At the ML-DFT-r2SCAN level, V_As^0 in SrZn2As2 [Pnma] (As-rich conditions) shows an energy of formation of 2.85 eV.
At the ML-DFT-r2SCAN level, V_Ag^0 in CrAgB4 [P6/mmm] (Ag-rich conditions) shows an energy of formation of 0.35 eV.
At the ML-DFT-r2SCAN level, a neutral Zn vacancy in Sc3Ag2Zn9 [Immm] (Zn-rich) shows an energy of formation of 1.11 eV.
According to ML-DFT-r2SCAN, V_Cu^0 in YCu4Zn8 [I4/mmm] (Cu-rich conditions) has an energy of formation of 0.95 eV.
At the ML-DFT-r2SCAN level, V_Cd^0 in La3Cd2S2 [R-3m] (Cd-rich conditions) shows an energy of formation of 1.06 eV.
According to ML-DFT-r2SCAN, V_Co^0 in CoPt4 [I4/m] (Co-rich conditions) has an energy of formation of 1.34 eV.
According to ML-DFT-r2SCAN, V_N^0 in Mo3Ti2N [P4132] (N-rich conditions) has an energy of formation of 3.57 eV.
At the ML-DFT-r2SCAN level, V_Al^0 in Sc2Al2Ca [R-3m] (Al-rich conditions) shows an energy of formation of 1.73 eV.
According to ML-DFT-r2SCAN, V_O^0 in C10H4ClMnO4S [P-1] (O-rich conditions) has an energy of formation of 3.76 eV.
At the ML-DFT-r2SCAN level, V_Al^0 in Mn4Al3Sb [P4/nmm] (Al-rich conditions) shows an energy of formation of 1.42 eV.
According to ML-r²SCAN+rVV10, a neutral As vacancy in Y4SnAsTe2 [P2/m] (As-rich) has an energy of formation of 4.61 eV.
According to ML-DFT-r2SCAN, a neutral W vacancy in W5ReSi [P4/nmm] (W-rich) has an energy of formation of 2.04 eV.